Learned estimates of DFT results for real and hypothetical materials (not simulated directly):

Calculations on MgTiAuZn (F-43m, #216) with ML-DFT (r2SCAN) yield a permittivity at 633 nm (ε1) of -0.8. With ML-DFT (r2SCAN), we obtain for Nb36ZnSn2Pd9 (Immm, #71) a permittivity at 633 nm (ε1) of -8.5. With ML-DFT (r2SCAN), we obtain for PtZn2 (Cmcm, #63) a permittivity at 633 nm (ε1) of -9.4. Calculations on Gd5Zr2SiPt6 (I4/m, #87) with ML-DFT (r2SCAN) yield a permittivity at 633 nm (ε1) of -0.9. Calculations on BaPd2InAg (P4/nmm, #129) with ML-DFT (r2SCAN) yield a permittivity at 633 nm (ε1) of -6.9. Calculations on La2Pd6P (Fm-3m) with ML-DFT (r2SCAN) yield a permittivity at 633 nm (ε1) of 5.3. Calculations on Ca2Al2AgSn4 (Amm2, #38) with ML-r2SCAN+rVV10 yield a permittivity at 633 nm (ε1) of -0.8. Calculations on V6CoAs (Pm-3, #200) with ML-DFT (r2SCAN) yield a permittivity at 633 nm (ε1) of -9.3. Calculations on Au4GaSn5 (Immm, #71) with ML-DFT (r2SCAN) yield a permittivity at 633 nm (ε1) of -21.3. With ML-DFT (r2SCAN), we obtain for Pd2Co3Ga (Cmmm) a permittivity at 633 nm (ε1) of -8.8. With ML-DFT (r2SCAN), we obtain for ThCaMg2In2 (P-3m1) a permittivity at 633 nm (ε1) of -2.8. Calculations on LiNi2Si (Fm-3m, #225) with ML-DFT (r2SCAN) yield a permittivity at 633 nm (ε1) of -4.3.